Formula & Symmetry & Case & Theory & Remark & Result \\
\hline
TiVS$_{4}$ homobilayer & - & - & ML-r²SCAN+rVV10 & this method failed a lab check & work of separation 0.344 J/m² \\
film of Al(001) on Ca-terminated CaTiO$_{3}$(010) (orthorhombic perovskite type) & - & - & ML-r²SCAN+rVV10 & this method failed a lab check & work of separation 1.12 J/m² \\
Al$_{2}$O$_{3}$–crystalline Zn$_{3}$Sc interface & - & - & ML-r²SCAN & a learned potential made the glass; this method failed a lab check & effective work function 3.68 eV \\
Cs$_{3}$AsSe$_{3}$ & P2$_{1}$3, no. 198 & - & ML-r²SCAN+rVV10 & - & hole mass 14.9 m_e \\
Sc$_{3}$RuC$_{4}$/H-terminated diamond(111) Schottky contact & - & - & ML-r²SCAN with HSE06 band edges & this method failed a lab check & electron barrier 4.55 eV \\
Ti4BO2 & Cmcm & B and Ti on each other's sites, charge: 0 & ML-r²SCAN & - & energy to exchange two nearby atoms 6.60 eV \\
copper (Cu) & - & dilute-limit Hf incorporation & ML-r²SCAN & - & heat of solution from its element 0.60 eV \\
amorphous Li$_{0.52}$Si$_{0.34}$Sn$_{0.14}$O$_{x}$ & - & - & ML-r²SCAN+rVV10 & a learned potential made the glass & Young's modulus 81 GPa \\
ScAl$_{2}$Rh & Fm$\bar{3}$m, no. 225 & - & ML-r²SCAN & - & plasma frequency 4.10 eV \\
YScO3/LaSc0.25Lu0.75O3 on KTaO3(001) & - & - & an ML model of a dielectric-dependent hybrid + SOC & this method failed a lab check & electron barrier from the first layer into the second 0.21 eV \\
cubic BAs(110)/tetragonal CuInS$_{2}$(101) heterojunction & - & - & ML-r²SCAN+rVV10 with HSE06 band edges & - & valence offset (film less substrate) 0.36 eV \\
La$_{3}$Y$_{4}$Ag & P4/mmm, no. 123 & - & ML-r²SCAN & - & formation energy -0.03 eV per atom \\
Ba4Se3F9 & P21 & - & ML-r²SCAN+rVV10 & - & predicted band gap 0.96 eV \\
amorphous Ge–Sb–Se–S (12 at.% Ge, 16 at.% Sb, 45 at.% Se and 27 at.% S) & - & - & ML-r²SCAN+rVV10 & a learned potential made the glass & density 4.10 g/cm³ \\
amorphous Ti$_{0.43}$Lu$_{0.4}$Hf$_{0.17}$O$_{x}$ & - & - & ML-r²SCAN+rVV10 & a learned potential made the glass & formation energy -3.60 eV/atom \\
BaNi$_{2}$O$_{4}$ (0 1 0) surface & P2$_{1}$/m, no. 11 & - & ML-r²SCAN & - & ionization energy 3.78 eV \\
Sr$_{3}$CaTl$_{8}$As$_{8}$ & P6$_{3}$/mmc, no. 194 & - & ML-r²SCAN & - & predicted band gap 0.00 eV \\
hexagonal MoSe$_{2}$(0001)/monoclinic Te$_{2}$O$_{5}$(001) heterojunction & - & - & ML-r²SCAN+rVV10 with HSE06 band edges & - & valence offset (film less substrate) 2.74 eV \\
Cd$_{2}$BiSbSe$_{6}$ & R$\bar{3}$, no. 148 & Bi-on-Cd antisite (BiCd) & ML-DD-RSH-CAM & further charges may be stable & transition level above valence band (+1/0) 0.83 eV \\
Fr2SeO3 & P21/c & Fr vacancy & ML-r²SCAN with HSE06 band edges & further charges may be stable & transition level above valence band (0/-1) 1.30 eV \\
RaCoTeO$_{6}$ (1 0 1) surface & C2, no. 5 & - & ML-r²SCAN+U & - & surface energy 0.81 J/m² \\
FeAl(BO$_{3}$)$_{2}$ & R$\bar{3}$, no. 148 & neutral vacancy on the O sublattice (VO), O-rich & ML-r²SCAN+U & - & formation energy 5.51 eV \\
Ga(010)/monolayer arsenene contact & - & - & ML-r²SCAN+rVV10 with HSE06 band edges & this method failed a lab check & electron barrier 0.72 eV \\
Ba$_{8}$Sn$_{3}$ & R$\bar{3}$, no. 148 & - & ML-r²SCAN & - & predicted band gap 0.00 eV \\
Sr2TaN3 & C2/c & V on Ta's site, in the growth that favours it most & ML-r²SCAN with HSE06 band edges & further charges may be stable & formation energy with Fermi level in mid gap 0.18 eV \\
PbYF5 & C2/c & - & ML-r²SCAN & - & predicted band gap 5.73 eV \\
ZrCoAl & P-62m & (11-21) surface & ML-RPBE & - & adsorption energy of H by RPBE -0.84 eV \\
CaBi$_{2}$PdO$_{6}$ (02$\bar{2}$1) surface & R3, no. 146 & - & ML-r²SCAN+rVV10 & - & ionization energy 4.76 eV \\
LiIr6Al5 & C2/m & - & ML-r²SCAN & - & plasma frequency 5.80 eV \\
amorphous Co55Ba45 oxynitride with 49% N & - & - & ML-r²SCAN with HSE06's shift & a learned potential made the glass; this method failed a lab check & predicted Tauc gap 2.89 eV \\
InTa on amorphous HfSiO4 & - & - & ML-r²SCAN & a learned potential made the glass & unrelaxed work of separation 0.32 J/m² \\
SrIn$_{2}$P$_{2}$ & P6$_{3}$/mmc, no. 194 & O on the P site (OP), in the growth regime where the defect forms most readily & ML-r²SCAN+rVV10 with HSE06 band edges & further charges may be stable & formation energy with Fermi level in mid gap 2.04 eV \\